La2N in P42/mnm, neutral N vacancy, N-rich by ML-r2SCAN => formation enthalpy 3.6 eV
V2Lu2Si3O12 in I4_1/acd, neutral vacancy on the oxygen sublattice, oxygen-rich environment by ML-r2SCAN+U => formation enthalpy 6.0 eV
CuMoB in Fdd2, neutral vacancy on the copper sublattice, copper-rich environment by ML-r2SCAN => formation enthalpy 1.1 eV
Ru2Mn2La3SrO12 in P1, neutral vacancy on the oxygen sublattice, oxygen-rich environment by ML-r2SCAN => formation enthalpy 4.1 eV
YNiAu3 in I4mm, neutral Au vacancy, Au-rich by ML-r2SCAN => formation enthalpy 0.9 eV
ErY2CuO6 in P-1, neutral Cu vacancy, Cu-rich by ML-r2SCAN => formation enthalpy 4.4 eV
Sn24Ag3Ga3InCd9 in P2_1/m, neutral vacancy on the gallium sublattice, gallium-rich environment by ML-r2SCAN => formation enthalpy 0.4 eV
Li8Fe4Se11 in P1, neutral Li vacancy, Li-rich by ML-r2SCAN => formation enthalpy 2.6 eV
Ir3Ge2 in P6_3/mmc, neutral vacancy on the iridium sublattice, iridium-rich environment by ML-r2SCAN => formation enthalpy 0.5 eV
Zn7Hf2Ce7Ge14B in I-4m2, neutral vacancy on the zinc sublattice, zinc-rich environment by ML-r2SCAN => formation enthalpy 0.5 eV
Ti4CdN3 in P6_3/mmc, neutral vacancy on the nitrogen sublattice, nitrogen-rich environment by ML-r2SCAN => formation enthalpy 3.6 eV
BaAsTi2Te5 in P4/nmm, neutral vacancy on the titanium sublattice, titanium-rich environment by ML-r2SCAN+U => formation enthalpy 2.9 eV
Cd2Ba4As2Se3 in P-3m1, neutral vacancy on the selenium sublattice, selenium-rich environment by ML-r2SCAN+rVV10 => formation enthalpy 4.9 eV
Co(HCO2)2·2H2O in P2_1/c, neutral vacancy on the oxygen sublattice, oxygen-rich environment by ML-r2SCAN+U => formation enthalpy 3.7 eV
SbN in Pnma, neutral Sb vacancy, Sb-rich by ML-r2SCAN => formation enthalpy 2.1 eV
Al4Rh4La3 in Immm, neutral vacancy on the aluminum sublattice, aluminum-rich environment by ML-r2SCAN => formation enthalpy 2.1 eV
SnMg2PbAg4S8 in P-4, neutral vacancy on the silver sublattice, silver-rich environment by ML-r2SCAN+rVV10 => formation enthalpy 1.1 eV
Fe4Zr3Y in Cmmm, neutral vacancy on the iron sublattice, iron-rich environment by ML-r2SCAN => formation enthalpy 0.8 eV
ScRb3SiGeO7 in P6_3/mmc, neutral vacancy on the scandium sublattice, scandium-rich environment by ML-r2SCAN => formation enthalpy 14.4 eV
La3LiSnS7 in P63, neutral S vacancy, S-rich by ML-r2SCAN => formation enthalpy 1.7 eV
SrTeO4 in P2_1/c, neutral vacancy on the oxygen sublattice, oxygen-rich environment by ML-r2SCAN => formation enthalpy 2.0 eV
RuTa2Ti in Immm, neutral vacancy on the ruthenium sublattice, ruthenium-rich environment by ML-r2SCAN => formation enthalpy 3.8 eV
Fe3GaRh4Y2 in P-4m2, neutral vacancy on the iron sublattice, iron-rich environment by ML-r2SCAN => formation enthalpy 1.3 eV
V6NO2 in C2/m, neutral N vacancy, N-rich by ML-r2SCAN => formation enthalpy 2.9 eV